Machine-learning estimates (not simulated directly):

We ran ML-r2SCAN meta-GGA on CaFe2Al9 [P6/mmm] and found that its product of resistivity and mean free path is 30 ×10⁻¹⁶ Ω m². We ran ML-r2SCAN meta-GGA on WMo2NiB3 [Cmcm] and found that its product of resistivity and mean free path is 15 ×10⁻¹⁶ Ω m². We ran ML-r2SCAN meta-GGA on Sr₂Zr₂CrGe₂Mo₂S₁₀ [Cmcm] and found that its product of resistivity and mean free path is 106 ×10⁻¹⁶ Ω m². We ran ML-r2SCAN meta-GGA on AlTiIr₂Ge₂ [P3m1] and found that its product of resistivity and mean free path is 15 ×10⁻¹⁶ Ω m². When La₄Ga₄Bi₄PN [C2] is calculated with ML-r2SCAN+rVV10, the product of resistivity and mean free path is 56 ×10⁻¹⁶ Ω m². We ran ML-r2SCAN meta-GGA on CaMg₄Cu₂ [Pnma] and found that its product of resistivity and mean free path is 14 ×10⁻¹⁶ Ω m². We ran ML-r2SCAN meta-GGA on TiNiAu [I4mm] and found that its product of resistivity and mean free path is 16 ×10⁻¹⁶ Ω m². When Ba₅Au₂Sb [I4/mcm] is calculated with ML-r2SCAN meta-GGA, the product of resistivity and mean free path is 51 ×10⁻¹⁶ Ω m². We ran ML-r2SCAN+rVV10 on Y₄Pu₃NbSb₈ [I4/mmm] and found that its product of resistivity and mean free path is 46 ×10⁻¹⁶ Ω m². We ran ML-r2SCAN meta-GGA on Sr2Ag3Ge6 [P-62m] and found that its product of resistivity and mean free path is 27 ×10⁻¹⁶ Ω m². When Mn₂PdAu₅ [Pbam] is calculated with ML-r2SCAN meta-GGA, the product of resistivity and mean free path is 16 ×10⁻¹⁶ Ω m². When Ba₂Au₃In₄Ni [P4̄m2] is calculated with ML-r2SCAN meta-GGA, the product of resistivity and mean free path is 16 ×10⁻¹⁶ Ω m². We ran ML-r2SCAN meta-GGA on Y₂Co₃Ge₅ [C2/c] and found that its product of resistivity and mean free path is 29 ×10⁻¹⁶ Ω m². We ran ML-r2SCAN meta-GGA on ScCdZn₂ [P4/mmm] and found that its product of resistivity and mean free path is 11 ×10⁻¹⁶ Ω m². When NbRuNi₂ [P4/mmm] is calculated with ML-r2SCAN meta-GGA, the product of resistivity and mean free path is 11 ×10⁻¹⁶ Ω m². When Al₃Fe₈Si₁₅Mo₅ [R3] is calculated with ML-r2SCAN meta-GGA, the product of resistivity and mean free path is 63 ×10⁻¹⁶ Ω m².